We used a machine-learned model to estimate what the named method would give for every value below; these are not calculations or measurements. Some random noise has been added.

The work of separation (relaxed, with the impurity staying on whichever surface gives the lower energy) for MgO(110) (rock salt structure) coated with K(110), with a sheet density of 1.4e15 B atoms per cm² at the boundary (remark: this method failed a lab check: a work of adhesion's change between two substrates), according to ML-r2SCAN+rVV10, is 1.32 J/m².
If you need the pair binding energy (neutral charge states, negative if unbound) for a single Ge atom replacing Zn with one Li atom in an interstitial position as its nearest neighbour in zinc-blende ZnS, ML-HSE06 gives about 1.1 eV.
In this work, the segregation energy (best interface site versus semiconductor bulk, negative values favour pile-up) for S at a site normally held by Si located at the Si(111)/Au boundary (remark: an idealized interface) at the ML-r2SCAN level is -2.15 eV.
The ML-r2SCAN data give the interface segregation energy for one Sb atom in place of a host Si atom at the W/Si(110) interface (remark: an idealized interface) as about -0.6 eV.
The short answer is that the ML-r2SCAN+rVV10 relaxed work of adhesion for the Ru(0001)/C-ended WC(0001) (tungsten carbide structure) interface with 1.0e15 atoms/cm² of O (remark: this method has passed no lab check, and failed one on pairs that react) is 1.64 J/m2.
Our ML-r2SCAN estimate of the bulk-to-interface segregation energy for an interface between ScGe and Si(001) containing an extra Mo atom between lattice sites (remark: an idealized interface) is about -2.90 eV.
The ML-HSE06 prediction for the neutral-pair binding energy (positive when the pair is more stable than its separate neutral parts) of a pair of adjacent defects in GaSb (F-43m) comprising Ti at an interstitial site and one Ni atom in an interstitial position is 1.6 eV.
Within ML-r2SCAN, the segregation energy (best interface site versus semiconductor bulk, negative values favour pile-up) for the HfIr3/SiGe(110) interface with Sb at a site normally held by Si (remark: an idealized interface) comes to -0.9 eV.
